Cl2 Hg3 Te2 [I213], Cr_Hg, at the allowed chemical potentials that minimize its formation energy / ML-r²SCAN+rVV10 with HSE06 band edges (remark: further charges may be stable) / formation energy with the Fermi level at midgap: 1.1 eV
Cu3PSe2S2 [Pmn21], C on P's site / an ML model of the study of a defect (r²SCAN, against HSE06's band edges) (remark: further charges may be stable) / defect formation energy E_f (E_F at midgap, most favorable chemical potentials): 1.4 eV
Ba4 O10 Pt1 Ti2 [Cmce], Co_Ti, at the allowed chemical potentials that minimize its formation energy / ML-r²SCAN with HSE06 band edges (remark: further charges may be stable) / formation energy with the Fermi level at midgap: 0.0 eV
Ag2 Ga2 S1 Se3 [C2], N_Se / an ML model of the study of a defect (r²SCAN, against HSE06's band edges) (remark: further charges may be stable) / defect formation energy E_f (E_F at midgap, most favorable chemical potentials): 2.5 eV
K3 O3 Se1 V1 [P21/m], O_Se, at the allowed chemical potentials that minimize its formation energy / ML-r²SCAN with HSE06 band edges (remark: further charges may be stable) / formation energy with the Fermi level at midgap: 0.3 eV
Ac1 P5 [P21/m], V_P, at the allowed chemical potentials that minimize its formation energy / ML-r²SCAN with HSE06 band edges (remark: further charges may be stable) / formation energy with the Fermi level at midgap: 1.0 eV
Cu1 Dy3 Ge1 Se7 [P63], Tm_Dy, at the allowed chemical potentials that minimize its formation energy / ML-r²SCAN with HSE06 band edges (remark: further charges may be stable) / formation energy with the Fermi level at midgap: 0.1 eV
LiBaP [P-6m2], Na on Li's site, in the growth that favours it most / ML-r²SCAN+rVV10 with HSE06 band edges (remark: further charges may be stable) / formation energy with the Fermi level at midgap: 0.3 eV